# Machine-learning estimates (not simulated directly)

Ni3As2S8 (P-3m1, no. 164), temp. 300 K; ML-r²SCAN+rVV10; median lifetime of heat-carrying phonons: 16 ps
CuAlSnS4 (Imma, no. 74), temp. 300 K; ML-r2SCAN; median lifetime of heat-carrying phonons: 32 ps
Ba4Nb2TeO12 (R3m, no. 160), temp. 300 K; ML-r2SCAN; median lifetime of heat-carrying phonons: 7 ps
MgCoO2 (C2/m), at 300 K; ML-r²SCAN+U; median lifetime of heat-carrying phonons: 11 ps
C7H3BrFNO3 (P21, no. 4), temp. 300 K; ML-r2SCAN; median lifetime of heat-carrying phonons: 4 ps
BaCaMgSbP (Cmc21, no. 36), temp. 300 K; ML-r²SCAN+rVV10; median lifetime of heat-carrying phonons: 15 ps
Ba4Al2SnSb2O14 (P213), at 300 K; ML-r2SCAN; median lifetime of heat-carrying phonons: 19 ps
K20SrNb6H15Br18Cl3 (P21), at 300 K; ML-r2SCAN; median lifetime of heat-carrying phonons: 7 ps
K2LiScCl6 (R-3m, no. 166), temp. 300 K; ML-r²SCAN+rVV10; median lifetime of heat-carrying phonons: 1.2 ps
Bi(N3)3 (P-1, no. 2), temp. 300 K; ML-r2SCAN; median lifetime of heat-carrying phonons: 3.1 ps
Na2AlBO4 (I-4), at 300 K; ML-r2SCAN; median lifetime of heat-carrying phonons: 5 ps
La9Bi3NO23 (Cmcm, no. 63), temp. 300 K; ML-r2SCAN; median lifetime of heat-carrying phonons: 9 ps